| Formula | Symmetry | Method | Total (electronic + ionic) dielectric constant |
|---|---|---|---|
| triclinic (NH4)2In2Al2P4O16(OH)2 | P-1, No. 2 | ML-r2SCAN meta-GGA | 6.7 |
| trigonal ZnSrGa4O8 (zinc strontium gallium oxide) | P-31m, No. 162 | ML-PBEsol+U | 13.5 |
| monoclinic Mg3Cr2Sn3O12 (magnesium chromium tin oxide) | Pm, No. 6 | ML-r2SCAN+U and HSE06 | 15.9 |
| orthorhombic MgAl3P3Te | Pmn21, No. 31 | ML-HSEsol | 9.1 |
| tetragonal vanadyl arsenate | I-4, No. 82 | ML-r2SCAN meta-GGA | 15.0 |
| rhombohedral Mn2TiZrO6 (manganese titanium zirconium oxide) | R3, No. 146 | ML-r2SCAN+U and HSE06 | 30.3 |
| orthorhombic CsTlCaO3 (cesium thallium calcium oxide) | Cmcm, No. 63 | ML-r2SCAN meta-GGA | 12.6 |
| CaO2 | I4cm | ML-r2SCAN and r2SCAN+rVV10 | 9.2 |
| orthorhombic CaYO(BO3) | Pnma, No. 62 | ML-r2SCAN meta-GGA | 9.8 |
| tetragonal Ba5B4TeO14 | P4/mnc, No. 128 | ML-r2SCAN meta-GGA | 13.4 |
| orthorhombic lithium calcium phosphate | Pna21, No. 33 | ML-r2SCAN meta-GGA | 7.8 |
| monoclinic Hf6Th9P20 (hafnium thorium phosphide) | C2, No. 5 | ML-HSEsol | 32.5 |
| monoclinic Sn2FeSiO5 | C2/m, No. 12 | ML-r2SCAN+U, with HSE06's ε∞ | 15.7 |
| triclinic Hf7SnO16 (hafnium tin oxide) | P1, No. 1 | ML-r2SCANh | 19.2 |
| Ca2HfS4 | I4/mmm | ML-r2SCAN and r2SCAN+rVV10 | 38.9 |
| tri-alpha-PbO2-type zinc tantalate | - | ML-r2SCANh | 35.6 |
| triclinic Ag2Mn3(P2S7)2 | P-1, No. 2 | ML-r2SCAN+U and HSE06 | 9.4 |
| orthorhombic Bi24As2O41 | P222, No. 16 | ML-r2SCAN meta-GGA | 49.0 |
| monoclinic KTl7U2O10 (potassium thallium uranium oxide) | Cm, No. 8 | ML-r2SCAN+U, with HSE06's ε∞ | 20.7 |
| orthorhombic SrIn2Te2Se2 | F222, No. 22 | ML-r2SCAN and r2SCAN+rVV10 | 12.9 |
| trigonal NaLiPbF6 (sodium lithium lead fluoride) | P-31c, No. 163 | ML-r2SCAN meta-GGA | 5.96 |
| cubic Rb3NbSe4 (rubidium niobium selenide) | I-43m, No. 217 | ML-r2SCAN and r2SCAN+rVV10 | 7.2 |
| monoclinic KFeCr2O8 (potassium iron chromium oxide) | C2/m, No. 12 | ML-r2SCAN+U and HSE06 | 9.2 |
| hexagonal WSi2P4 | P63/mmc, No. 194 | ML-r2SCAN meta-GGA | 11.6 |